Task: estimate the ML-r²SCAN+rVV10 with HSE06 band edges result for SnS2 monolayer/MoSi2(110) (remark: this method failed a lab check).
Answer: electron Schottky barrier 0.3 eV